README: all listed values are machine-learned estimates of what the stated method would give and should not be cited as calculations or measurements. Some random noise has been added.

The entry for a vacant site bordered by two C and one P in substitutional positions in diamond cubic silicon (Fd-3m, cubic) records the estimated hybrid DFT (HSE06) overall cluster binding energy (all species neutral, positive when more stable than the fully separated parts) as 2.8 eV.
With estimated hybrid DFT (HSE06), the binding energy (positive means attraction) for neutral pair from neutral constituents for the Au–Ru complex (Au_Ge–Ru_i) in zinc-blende Si0.5Ge0.5 (F-43m, no. 216, ordered alloy structure) is 1.48 eV.
Evaluating the pair binding energy (positive = bound) for neutral defects for substitutional tungsten on the germanium site paired with substitutional gallium on the silicon site in zincblende SiGe (F$\bar{4}$3m, ordered alloy) with estimated hybrid DFT (HSE06) gives about 0.02 eV.
The value we adopt for the estimated hybrid DFT (HSE06) binding energy (positive if they attract) (between neutral defects) of substitutional Mn next to the Sc interstitial in diamond cubic Si is 2.4 eV.
The estimated hybrid DFT (HSE06) neutral-interstitial binding energy for an extra hydrogen atom between lattice sites bound to a vacancy whose nearest neighbours include one S in diamond-cubic Ge is 1.9 eV.
With estimated hybrid DFT (HSE06), the total binding energy for a vacancy decorated with one C and two Bi on adjacent substitutional sites in Si (remark: all defects neutral) is 3.9 eV.
Our estimated hybrid DFT (HSE06) estimate of the E<sub>bind</sub> (isolated defects minus complex) for neutral pair from neutral constituents for a Ca<sub>Ge</sub>-Ru<sub>Ge</sub> pair in diamond-cubic Ge (Fd-3m) is 1.45 eV.
The estimated hybrid DFT (HSE06) value of the association energy (> 0 is attractive) for neutral defects for a complex of a Pt substitutional on Si and an interstitial Au atom in zinc-blende SiGe (ordered alloy structure) is 1.55 eV.
